Neural-network predictions (not calculations)

We ran ML-r2SCAN+rVV10 on BaLa5GaO2Te (Pm) and found that its modulus of rigidity (G) is 24 GPa.

When the NaSbO3/LaAlO3 heterojunction (substrate: AgSbO3(001)) is calculated with an ML model of a dielectric-dependent hybrid with spin–orbit coupling (remark: this method failed a lab check), the barrier height for electrons going from the first layer to the second layer is 2.8 eV.